These calculated values have been blurred a little, so none is exact

approximate DFT-HSE06 gives substitutional Sn on the Hf site complexed with substitutional Ti on the Hf site in m-hafnia a complex binding energy for Sn_{Hf}^× + Ti_{Hf}^• -> (Sn_{Hf}-Ti_{Hf})^• (isolated defects minus complex) of 0.3 eV. approximate DFT-HSE06 predicts that substitutional Al on the Mg site complexed with substitutional B on the Mg site in B1 magnesium oxide (remark: Al_Mg–B_Mg(-3) can rearrange into a lower defect; Al_Mg–B_Mg(-3) has rearranged away from the named sites; the host may rearrange around Al_Mg–B_Mg(-3); some electrons of Al_Mg–B_Mg(-3) may be the host's own; Al_Mg–B_Mg can rearrange into a lower defect; some electrons of B_Mg(-2) may be the host's own) has a complex binding energy for Al_{Mg}^• + B_{Mg}′′ + 2 e⁻ -> (Al_{Mg}-B_{Mg})′′′ (isolated defects minus complex) of 1.94 eV. approximate DFT-HSE06 gives F on C's site next to vanadium (V, which isn't a vacancy) on Si's site in 4H-SiC [P63mc] a complex binding energy for F_{C}^••• + vanadium_{Si}^× -> (F_{C}-vanadium_{Si})^••• (isolated defects minus complex) of 0.63 eV. approximate DFT-HSE06 gives Al on In's site next to Hf on In's site in bixbyite In2O3 [Ia-3] a complex binding energy for Fermi level at the host's own trapped hole's level (isolated defects minus complex) of -0.08 eV. approximate DFT-HSE06 gives substitutional Cd on the Ga site complexed with interstitial F in hexagonal gallium nitride (remark: Cd_Ga–F_i can rearrange into a lower defect; F_i can rearrange into a lower defect) a complex binding energy for neutral pair from neutral constituents (isolated defects minus complex) of 0.68 eV. approximate DFT-HSE06 predicts that Zn on Si's site next to a vacancy of Si in diamond cubic Si [Fd-3m] has a complex binding energy for neutral pair from neutral constituents (isolated defects minus complex) of 2 eV. approximate DFT-HSE06 gives substitutional C on the O site complexed with interstitial Li in low quartz (silica) a complex binding energy for C_{O}′ + Li_{i}^• -> (C_{O}-Li_{i})^× (isolated defects minus complex) of 1.84 eV. approximate DFT-HSE06 gives substitutional In on the Sn site complexed with substitutional Sb on the Sn site in rutile tin dioxide a complex binding energy for Fermi level at the conduction band minimum (isolated defects minus complex) of 0.69 eV. approximate DFT-HSE06 predicts that substitutional La on the Al site complexed with substitutional Zr on the Al site in alpha-aluminum oxide [#167] has a complex binding energy for La_{Al}^× + Zr_{Al}^× -> (La_{Al}-Zr_{Al})^× (isolated defects minus complex) of 0.31 eV. approximate DFT-HSE06 gives substitutional Al on the B site complexed with a N antisite on the B site in h-boron nitride [#194] a complex binding energy for Fermi level in the middle of the gap (isolated defects minus complex) of 0.2 eV. approximate DFT-HSE06 gives substitutional Ti on the Al site complexed with substitutional Zr on the Al site in wurtzite aluminum nitride a complex binding energy for Fermi level at the conduction band minimum (isolated defects minus complex) of 0.91 eV. approximate DFT-HSE06 gives substitutional Ge on the La site complexed with substitutional Si on the La site in hexagonal lanthana a complex binding energy for Fermi level at the host's own trapped hole's level (isolated defects minus complex) of -0.13 eV.